To the reader: each result here is what a machine-learned model estimates the named functional would give, not a calculation or measurement. Some random noise has been added.

ML-predicted r2SCAN segregation energy (negative when the best interface site is more stable than a site inside the semiconductor) for a single Bi atom replacing Ge at the interface between Lu3Si5 and Ge(001) (remark: an idealized interface): -1.5 eV.
The ML-predicted r2SCAN number for the interface segregation energy (referenced to the dopant inside the semiconductor, negative if the best interface site attracts it) of the Na_i defect at the interface of ZrGe2 on SiGe(110) (remark: an idealized interface) is -1.9 eV.
With exchange and correlation described by ML-predicted r2SCAN, the segregation energy (best interface site versus semiconductor bulk, negative values favour pile-up) for a single Ti interstitial at the interface of Si(001) with an overlayer of Li (bcc) (remark: an idealized interface) is -0.5 eV.
For the S_i defect at the interface of amorphous ScTaO4 on SiGe(001) (remark: an idealized interface; a learned potential made the glass), ML-predicted r2SCAN gives the interfacial dopant segregation energy as -2.0 eV.
Within the ML-predicted r2SCAN approximation, the segregation energy (best interface site versus semiconductor bulk, negative values favour pile-up) for a single vanadium interstitial at the Si(111) face beneath a layer of IrGa (remark: an idealized interface) takes the value -2.5 eV.
Here the minimum segregation energy (interface minus semiconductor interior, at the most favourable site) for substitutional In at the interface that Si(001) forms with TiNi2Ga (remark: an idealized interface) is given by ML-predicted r2SCAN as about -1.45 eV.
The entry for a single Al interstitial at an interface site in the Hf3Si2 (U3Si2 type)/Ge(111) stack (remark: an idealized interface) records the ML-predicted r2SCAN interface segregation energy (lowest-energy interface site minus semiconductor bulk site) as -2.8 eV.
For reference, the ML-predicted r2SCAN energy of segregation (dopant at the optimal interface site minus dopant in the semiconductor) for interstitial B at the Ge(111) face beneath a layer of ScGe (CrB type) (remark: an idealized interface) is -2.8 eV.
If ML-predicted r2SCAN is used for interstitial Li at the boundary between Si(110) and a film of Ni2Ga3 (remark: an idealized interface), the resulting energy of segregation (dopant at the optimal interface site minus dopant in the semiconductor) is -0.9 eV.
